Predictions of a model fitted to DFT for materials that may not exist (not first-principles results).

Task: estimate the ML-r²SCAN+U result for Al2V3O8 (space group P-1).
Answer: phonon free energy at 600 K -3 meV/atom

Task: estimate the ML-DFT-r2SCAN result for Zr4Sc2CrIrO10 (space group P-42m).
Answer: phonon free energy at 600 K -52 meV/atom